ML estimates for real and hypothetical materials (not calculations).

[ML-r2SCAN+SOC] Zn₃TiO₅ (space group P6₃/mmc, no. 194): conduction-band spin-splitting constant α = 0.0000 eV Å
[ML-r2SCAN+SOC] Ba₃In₂MoO₉ (space group P3̄m1, no. 164): conduction-band spin-splitting constant α = 0.0000 eV Å
[ML-r2SCAN+SOC] Si₁₄H₁₀O₄N₂ (space group P4₂/nmc, no. 137): conduction-band spin-splitting constant α = 0.0000 eV Å
[ML-r2SCAN+SOC] ordered HfSe₀.₅S₁.₅ (space group P3̄m1, no. 164): conduction-band spin-splitting constant α = 0.0000 eV Å